Machine-learning estimates, not calculations

ML-r²SCAN+rVV10 predicts that Bi(01-12) (R-3m) with a TaSb₂(10-1) (C2/m) overlayer has a work of separation W_sep of 0.54 J/m².

ML-r²SCAN+rVV10 predicts that P4/mmm TiAl(110) on R-3m RbHoSe2(10-11) (remark: this method failed a lab check: work of separation) has a work of separation W_sep of 0.86 J/m².

ML-r²SCAN+rVV10 predicts that Fe₂O₃(01-12) (R-3c) with a Ni₂Ge(100) (Pnma) overlayer (remark: this method failed a lab check: work of separation) has a work of separation W_sep of 1.61 J/m².

ML-r²SCAN+rVV10 gives FePd(001) (P4/mmm) with a Ba₂Nb₅O₉(001) (P4/mmm) overlayer a work of separation W_sep of 2.86 J/m².

ML-r²SCAN+rVV10 gives Sr(111) bonded to NbSi₂(0001) (C40 structure) (remark: this method has passed no lab check, and failed one on pairs that react) a work of separation W_sep of 1.86 J/m².

ML-r²SCAN+rVV10 gives TmAu(110) (Pm-3m) with an Au(110) (Fm-3m) overlayer a work of separation W_sep of 3.02 J/m².

ML-r²SCAN+rVV10 gives Mn₂Au(001) (I4/mmm) with a Pt(110) (Fm-3m) overlayer a work of separation W_sep of 4.9 J/m².

ML-r²SCAN+rVV10 predicts that CaPtO₃(010) (Cmcm) with a ZrO₂(101) (P4₂/nmc) overlayer has a work of separation W_sep of 1.33 J/m².

ML-r²SCAN+rVV10 predicts that Au(111) bonded to AlN(10−10) (wurtzite structure) (remark: this method failed its lab check) has a work of separation W_sep of 1.88 J/m².

ML-r²SCAN+rVV10 gives V(110) bonded to ZnGa₂O₄(001) (spinel structure) (remark: this method failed a lab check: a work of adhesion's change between two substrates) a work of separation W_sep of 2.49 J/m².

ML-r²SCAN+rVV10 gives Sc₂O₂S(0001) (P6₃/mmc) with a CaSO₄(100) (Cmcm) overlayer a work of separation W_sep of 0.7 J/m².

ML-r²SCAN+rVV10 predicts that AuSn(0001) (P6₃/mmc) with a Th(111) (Fm-3m) overlayer has a work of separation W_sep of 2.99 J/m².

ML-r²SCAN+rVV10 gives TeO₃(01-12) (R-3c) with a CoPt(100) (P4/mmm) overlayer (remark: this method failed a lab check: work of separation) a work of separation W_sep of 3.19 J/m².

ML-r²SCAN+rVV10 gives ZnSiN₂(100) (Pna2₁) with a TbVO₄(110) (I4₁/amd) overlayer a work of separation W_sep of 1.34 J/m².

ML-r²SCAN+rVV10 gives Cmcm YSi(001) on P6222 NbSi2(0001) a work of separation W_sep of 2.43 J/m².

ML-r²SCAN+rVV10 predicts that Ra(110) (Im-3m) with a CuAl₂(211) (I4/mcm) overlayer has a work of separation W_sep of 1.52 J/m².